Estimated by a model fitted to DFT

With surrogate r²SCAN+rVV10, we obtain for tetragonal tantalum dioxide (110) grown on hexagonal tungsten carbide (10-10) an ideal work of separation (W_sep) of 2.86 J/m².
Calculations on trigonal germanium dioxide (10-11) grown on tetragonal rubidium tetrafluoroaluminate (001) with surrogate r²SCAN+rVV10 yield an ideal work of separation (W_sep) of 0.19 J/m².
With surrogate r²SCAN+rVV10, we obtain for orthorhombic tantalum(V) nitride (001) grown on tetragonal barium titanate (100) an ideal work of separation (W_sep) of 1.92 J/m².
Calculations on C2/m HgCdO2(11-1) on Cmcm DyCl3(001) with surrogate r²SCAN+rVV10 yield an ideal work of separation (W_sep) of 0.33 J/m².
Calculations on cubic LuPd (100) grown on CsCl-type SmRh (111) with surrogate r²SCAN+rVV10 yield an ideal work of separation (W_sep) of 3.38 J/m².
Calculations on zinc (0001) bonded to V-terminated vanadium diboride (0001) with surrogate r²SCAN+rVV10 (remark: this method has passed no lab check, and failed one on pairs that react) yield a separation work of 3.52 J/m².
With surrogate r²SCAN+rVV10, we obtain for cubic ScPt (111) grown on cubic germanium (100) (remark: this method failed a lab check: work of separation) an ideal work of separation (W_sep) of 2.35 J/m².
With surrogate r²SCAN+rVV10, we obtain for tetragonal Ti5Si4 (100) grown on cubic Mo3Ga (111) an ideal work of separation (W_sep) of 4.57 J/m².
With surrogate r²SCAN+rVV10, we obtain for P42/mnm RuO2(101) on Pmc21 AlInN2(010) [wurtzite (10-10)] (remark: this method failed a lab check: work of separation) an ideal work of separation (W_sep) of 1.24 J/m².
With surrogate r²SCAN+rVV10, we obtain for Bi(0001) on Al-ended Ti2AlN(0001) (211 MAX structure) (remark: this method has passed no lab check, and failed one on pairs that react) a separation work of 0.73 J/m².
With surrogate r²SCAN+rVV10, we obtain for Pna21 ZnSiN2(100) on Cmcm CsCuO(010) an ideal work of separation (W_sep) of 0.8 J/m².
With surrogate r²SCAN+rVV10, we obtain for monoclinic AlGa3N4 (010) [wurtzite (11-20)] grown on hafnium oxide (010) [Pbca] an ideal work of separation (W_sep) of 4.12 J/m².
Calculations on Fm-3m Ag(110) on I4/mcm CuAl2(101) with surrogate r²SCAN+rVV10 yield an ideal work of separation (W_sep) of 2.03 J/m².
Calculations on I41/amd TiO2(101) on P42/mmc PtS(112) with surrogate r²SCAN+rVV10 yield an ideal work of separation (W_sep) of 0.87 J/m².
Calculations on Im-3m Ta(110) on P4/mbm V3B2(201) with surrogate r²SCAN+rVV10 yield an ideal work of separation (W_sep) of 5.54 J/m².
With surrogate r²SCAN+rVV10, we obtain for P-6m2 WN(0001) on Fm-3m Co2MnSn(100) an ideal work of separation (W_sep) of 5.64 J/m².
With surrogate r²SCAN+rVV10, we obtain for cubic ruthenium aluminide (100) grown on orthorhombic silicon disulfide (110) (remark: this method failed a lab check: work of separation) an ideal work of separation (W_sep) of 2.85 J/m².
Calculations on tetragonal dititanium nitride (110) grown on columbite calcium metaniobate (100) with surrogate r²SCAN+rVV10 (remark: this method failed a lab check: work of separation) yield an ideal work of separation (W_sep) of 1.57 J/m².
With surrogate r²SCAN+rVV10, we obtain for Cmcm Sr3Sn2O7(100) on P-43m Cu3VSe4(100) an ideal work of separation (W_sep) of 0.95 J/m².
Calculations on bcc chromium (100) grown on hexagonal tantalum diboride (10-11) with surrogate r²SCAN+rVV10 yield an ideal work of separation (W_sep) of 3.53 J/m².
With surrogate r²SCAN+rVV10, we obtain for P6/mmm HfB2(0001) on I4/mmm In(101) an ideal work of separation (W_sep) of 3.02 J/m².
Calculations on Pm-3m YZn(111) on P3121 GaAsO4(0001) with surrogate r²SCAN+rVV10 (remark: this method failed a lab check: work of separation) yield an ideal work of separation (W_sep) of 3.84 J/m².
With surrogate r²SCAN+rVV10, we obtain for cubic HfW2 (111) grown on hexagonal La10Si8O3 (10-10) an ideal work of separation (W_sep) of 3.48 J/m².
Calculations on tetragonal Hf3Ge2 (100) grown on cubic sodium fluoride (100) with surrogate r²SCAN+rVV10 (remark: this method failed a lab check: work of separation) yield an ideal work of separation (W_sep) of 0.96 J/m².